Machine-learning estimates, not calculations

BaSnO$_3$(110) (Pm$\bar{3}$m) covered by Nb(100) (Im$\bar{3}$m) / ML-estimated r2SCAN+rVV10 (remark: this method failed a lab check: work of separation) / interfacial work of separation 3.26 J/m²
HfSi$_2$(010) (Cmcm) covered by VB$_2$(10$\bar{1}$2) (P6/mmm) / ML-estimated r2SCAN+rVV10 / interfacial work of separation 3.83 J/m²
Pt$_2$Ge$_3$(201) (Pnma) covered by HfC(100) (Fm$\bar{3}$m) / ML-estimated r2SCAN+rVV10 / interfacial work of separation 2.31 J/m²
Fm-3m RbBr(100) on Pm-3m Ca3PN(100) / ML-estimated r2SCAN+rVV10 / interfacial work of separation 0.42 J/m²
Fd-3m TiW(100) [bcc (100)] on Fm-3m Li3Sb(100) / ML-estimated r2SCAN+rVV10 (remark: this method failed a lab check: work of separation) / interfacial work of separation 1.56 J/m²
ZrPtGe(001) (Pnma) covered by TaN(10$\bar{1}$0) (P$\bar{6}$2m) / ML-estimated r2SCAN+rVV10 / interfacial work of separation 3.4 J/m²
YSi(111) (Cmcm) covered by PtCoO$_2$(0001) (R$\bar{3}$m) / ML-estimated r2SCAN+rVV10 / interfacial work of separation 5.1 J/m²
CdBr$_2$(0001) (P6$_3$mc) [4H polytype] covered by MnPd(001) (P4/mmm) / ML-estimated r2SCAN+rVV10 (remark: this method failed a lab check: work of separation) / interfacial work of separation 0.71 J/m²
LaTaO$_4$(100) (P2$_1$/c) covered by HfRu(110) (Pm$\bar{3}$m) / ML-estimated r2SCAN+rVV10 (remark: this method failed a lab check: work of separation) / interfacial work of separation 1.45 J/m²
Ca$_4$Bi$_2$O(001) (I4/mmm) covered by ScB$_2$(11$\bar{2}$0) (P6/mmm) / ML-estimated r2SCAN+rVV10 (remark: this method failed a lab check: work of separation) / interfacial work of separation 1.21 J/m²
MoP(10$\bar{1}$0) (P$\bar{6}$m2) covered by ZrB$_2$(0001) (P6/mmm) / ML-estimated r2SCAN+rVV10 / interfacial work of separation 4.74 J/m²
Zr$_2$Se(110) (Pnnm) covered by As(0001) (R$\bar{3}$m) / ML-estimated r2SCAN+rVV10 / interfacial work of separation 2.61 J/m²